Crystal  Space group  Case  Method  Remark  Result
In0.4375Al0.5625As0.0625P0.4375Sb0.5/In0.75Al0.25P on InP(001)  -  -  ML-HSE06 + spin-orbit coupling  this method failed a lab check  valence band offset E_v(first layer) − E_v(second layer) 0.64 eV
HgIn2Te4  I-42m  (102) surface  ML-RPBE  -  H adsorption energy (RPBE) 0.68 eV